Properties predicted by machine learning for known or invented materials (not first-principles results)

[an ML model of a dielectric-dependent hybrid with spin–orbit coupling] YLuO3/Ba0.5Pb0.5Sn0.25Ti0.75O3 on PbTiO3(001) (remark: this method failed a lab check): conduction-band offset (Ba₀.₅Pb₀.₅Sn₀.₂₅Ti₀.₇₅O₃ minus YLuO₃) = -3.47 eV
[an ML model of a dielectric-dependent hybrid with spin–orbit coupling] PbTiO3/SrZrO3 on LaScO3(001) (remark: this method failed a lab check): conduction-band offset (SrZrO₃ minus PbTiO₃) = 2.04 eV
[an ML model of a dielectric-dependent hybrid with spin–orbit coupling] BaTi₀.₂₅Zr₀.₇₅O₃/BaSnO₃ heterostructure grown on SrHfO₃(001) (remark: this method failed a lab check): conduction-band offset (BaSnO₃ minus BaZr₀.₇₅Ti₀.₂₅O₃) = -1.45 eV
[an ML model of a dielectric-dependent hybrid with spin–orbit coupling] BaTiO₃/SrTi₀.₂₅Sn₀.₇₅O₃ heterostructure grown on KTaO₃(001) (remark: this method failed a lab check): conduction-band offset (SrSn₀.₇₅Ti₀.₂₅O₃ minus BaTiO₃) = 1.41 eV
[an ML model of a dielectric-dependent hybrid with spin–orbit coupling] PbZrO₃/Ba₀.₅Sr₀.₅Zr₀.₇₅Sn₀.₂₅O₃ heterostructure grown on SrTiO₃(001) (remark: this method failed a lab check): conduction-band offset (Ba₀.₅Sr₀.₅Zr₀.₇₅Sn₀.₂₅O₃ minus PbZrO₃) = 1.47 eV
[an ML model of a dielectric-dependent hybrid with spin–orbit coupling] β-Al1.5Ga0.5O3/β-AlGaO3 on β-Al0.5Ga1.5O3(001) (remark: this method failed a lab check): conduction-band offset (β-AlGaO₃ minus β-Al₁.₅Ga₀.₅O₃) = -0.39 eV
[an ML model of a dielectric-dependent hybrid with spin–orbit coupling] CaTi₀.₇₅Zr₀.₂₅O₃/KNbO₃ heterostructure grown on KTaO₃(001) (remark: this method failed a lab check): conduction-band offset (KNbO₃ minus CaZr₀.₂₅Ti₀.₇₅O₃) = -0.90 eV
[an ML model of a dielectric-dependent hybrid with spin–orbit coupling] β-Sc₀.₂₅Lu₀.₂₅Ga₁.₅O₃/β-In₀.₅Al₀.₅GaO₃ heterostructure grown on β-Al₀.₇₅In₀.₂₅GaO₃(−201) (remark: this method failed a lab check): conduction-band offset (β-Al₀.₅In₀.₅GaO₃ minus β-Sc₀.₂₅Lu₀.₂₅Ga₁.₅O₃) = -0.30 eV
[an ML model of a dielectric-dependent hybrid with spin–orbit coupling] Ba₀.₅Ca₀.₅Sn₀.₅Ti₀.₅O₃/BaZrO₃ heterostructure grown on LaScO₃(001) (remark: this method failed a lab check): conduction-band offset (BaZrO₃ minus Ba₀.₅Ca₀.₅Sn₀.₅Ti₀.₅O₃) = 0.41 eV
[an ML model of a dielectric-dependent hybrid with spin–orbit coupling] β-Ga₁.₇₅In₀.₂₅O₃/β-AlGaO₃ heterostructure grown on β-Al₀.₇₅Ga₁.₂₅O₃(−201) (remark: this method failed a lab check): conduction-band offset (β-AlGaO₃ minus β-In₀.₂₅Ga₁.₇₅O₃) = 0.97 eV
[an ML model of a dielectric-dependent hybrid with spin–orbit coupling] KTaO₃/Pb₀.₅Ba₀.₅SnO₃ heterostructure grown on AgNbO₃(001) (remark: this method failed a lab check): conduction-band offset (Ba₀.₅Pb₀.₅SnO₃ minus KTaO₃) = -0.23 eV
[an ML model of a dielectric-dependent hybrid with spin–orbit coupling] LaY₀.₂₅Al₀.₇₅O₃/LaScO₃ heterostructure grown on YAlO₃(001) (remark: this method failed a lab check): conduction-band offset (LaScO₃ minus LaAl₀.₇₅Y₀.₂₅O₃) = 0.05 eV
[an ML model of a dielectric-dependent hybrid with spin–orbit coupling] LaSc₀.₂₅Al₀.₇₅O₃/Sr₀.₅Pb₀.₅Zr₀.₂₅Sn₀.₇₅O₃ heterostructure grown on LaScO₃(001) (remark: this method failed a lab check): conduction-band offset (Sr₀.₅Pb₀.₅Zr₀.₂₅Sn₀.₇₅O₃ minus LaAl₀.₇₅Sc₀.₂₅O₃) = -1.05 eV
[an ML model of a dielectric-dependent hybrid with spin–orbit coupling] PbSnO₃/SrSn₀.₇₅Zr₀.₂₅O₃ heterostructure grown on LaAl₀.₅Y₀.₅O₃(001) (remark: this method failed a lab check): conduction-band offset (SrZr₀.₂₅Sn₀.₇₅O₃ minus PbSnO₃) = 1.27 eV
[an ML model of a dielectric-dependent hybrid with spin–orbit coupling] BiGaO₃/NaSbO₃ heterostructure grown on KSbO₃(001) (remark: this method failed a lab check): conduction-band offset (NaSbO₃ minus BiGaO₃) = -1.59 eV
[an ML model of a dielectric-dependent hybrid with spin–orbit coupling] PbTiO3/CaZr0.75Ti0.25O3 on PbZr0.25Hf0.75O3(001) (remark: this method failed a lab check): conduction-band offset (CaZr₀.₇₅Ti₀.₂₅O₃ minus PbTiO₃) = 1.02 eV